Predictions of a model fitted to DFT (not simulated directly)

Calculations on BaCoRuO6 [C2] with ML-DFT-HSE06 yield a predicted band gap of 1.4 eV.
With ML-HSE06 on a learned potential's paths, we obtain for O vacancy (V$_{O}$) diffusion in GeZrO$_{4}$ [P$\bar{1}$] (ion charge: -2, path: the easiest) a migration barrier of 0.8 eV.
Calculations on ullmannite-type BiIrTe with ML-DFT-r2SCAN yield an electronic part of the relative permittivity at the r²SCAN level of 23.
Calculations on Hg0.0625Zn0.375Cd0.5625S0.1875Se0.8125/InAs on InP(001) with ML-HSE06 + spin-orbit coupling (remark: this method failed a lab check) yield a VBO (first layer relative to the second layer) of -0.9 eV.
With ML-DFT-HSE06, we obtain for Gd$_{2}$CrSb$_{3}$Pb$_{6}$O$_{18}$ [C2/m] (remark: without LO-TO splitting) an ω$_{max}$(Γ) of 756 cm⁻¹.
Calculations on Sr$_{4}$Po$_{4}$MoW$_{3}$O$_{24}$ [Cc] (300 K) with ML-DFT-r2SCAN yield an isotopically pure lattice thermal conductivity of 0.9 W/m-K.
Calculations on Cs$_{2}$CdF$_{4}$ (cesium cadmium fluoride) [Pbam] with ML-DFT-r2SCAN yield a valence-band hole effective mass of 5 m_e.
Calculations on a V(110) contact to monolayer GaS with ML-r²SCAN+rVV10 with HSE06 band edges (remark: this method failed a lab check) yield an n-type Schottky barrier of 1.5 eV.
With ML-DFT-HSE06, we obtain for NaNp(SeO$_{4}$)$_{2}$·H$_{2}$O [P3$_{2}$21] a predicted band gap of 3.5 eV.
Calculations on CaIn$_{2}$P$_{2}$(0001) (P6$_{3}$/mmc)/NaCl(110) (Fm$\bar{3}$m), coincidence cell 3 with ML-r²SCAN+rVV10 (remark: this method failed a lab check) yield an ideal work of separation of 0.5 J/m².
With ML-r²SCAN+rVV10, we obtain for Ge$_{54}$Se$_{26}$Ti$_{20}$ glass (remark: a learned potential made the glass) a per-atom formation energy of -0.3 eV per atom.
With ML-DFT-HSE06, we obtain for Bi8In3IrNb4O28 [P1] a predicted band gap of 2.3 eV.
With ML-r²SCAN+rVV10, we obtain for Fm-3m Li2O(111) on R-3m LaCuO2(01-12) (remark: this method failed a lab check) an ideal work of separation of 0.7 J/m².
With ML-r²SCAN+rVV10 with HSE06 band edges, we obtain for K$_{2}$O(111) (Fm$\bar{3}$m) deposited on LaSF(001) (P4/nmm) a VBO (film relative to the substrate) of 1.9 eV.
With ML-DFT-r2SCAN, we obtain for the Ti-Fe-Hf compound Ti$_{2}$Fe$_{3}$Hf [P6$_{3}$/mmc] a plasma frequency of 3.0 eV.
With ML-DFT-r2SCAN, we obtain for LaSi$_{2}$GeSb$_{2}$As$_{5}$ [P4mm] (temperature: 300) a r2SCAN-BTE orientationally averaged lattice thermal conductivity at 300 K in the isotopically pure limit of 2.1 W/m-K.